These notes report only estimates from a machine-learned model of what the named methods would give, not calculations or measurements. Some random noise has been added.

What does ML-estimated HSE06 give for the complex binding energy for neutral defects (> 0 is attractive) of the Pt_Si–W_i complex in diamond cubic silicon? 1.7 eV.
Method: ML-estimated HSE06; property: binding energy (positive if they attract) (between neutral defects); structure: Br on Ge's site next to interstitial Ru in diamond-cubic Ge (Fd-3m); value: about 2.00 eV.
With exchange and correlation described by ML-estimated HSE06, the incremental interstitial binding energy for diamond-cubic Ge (#227) containing an interstitial Cl atom attached to a complex of one vacancy and one Zn on adjoining lattice sites (remark: all defects neutral) is 3.4 eV.
For a substitutional Cr dopant complexed with a substitutional Te dopant (Cr_Ge–Te_Ge) in Ge, ML-estimated HSE06 gives the association energy (isolated defects minus complex) for neutral pair from neutral constituents as about 2.0 eV.
ML-estimated HSE06 puts the binding energy (positive if they attract) (between neutral defects) for the complex formed by a Mo substitutional and the W interstitial in Ge at 2.54 eV.
System: the O–Ga complex (O_i–Ga_Ge) in α-Ge; functional: ML-estimated HSE06; binding energy (positive if they attract) (between neutral defects): 0.5 eV.
For a single GeV defect in diamond cubic Si (Fd-3m) after capturing the Cr_i defect, the incremental binding energy (separate cluster and interstitial minus the combined complex, all neutral) expected from ML-estimated HSE06 is 3.3 eV.
In the case of the W_i defect attached to a single Mg3V defect in α-Ge (remark: all defects neutral), the interstitial-to-cluster binding energy from ML-estimated HSE06 is 1.9 eV.
The ML-estimated HSE06 value of the association energy (energy cost of separating the pair) for neutral pair from neutral constituents for a Nb interstitial defect adjacent to a Hf interstitial defect in Si-I is 1.2 eV.
For the Cr-F pair (Cr<sub>i</sub>–F<sub>Ge</sub>) in α-germanium, ML-estimated HSE06 gives the binding energy (positive if they attract) (between neutral defects) as 2.00 eV.
In ML-estimated HSE06, the binding energy (isolated defects minus complex) for neutral defects associated with a Feᵢ-Agᵢ pair in zinc-blende GeSi (alloy with ordered site occupancy) is 0.7 eV.
